ML-r2SCAN+rVV10 predicts that MgY₃H₁₄I₁₂NO₄ in #156 has a modulus of elasticity in shear of 6.1 GPa.
ML-r²SCAN predicts that V₂Hf₈N₃ in #12 has a modulus of elasticity in shear of 90 GPa.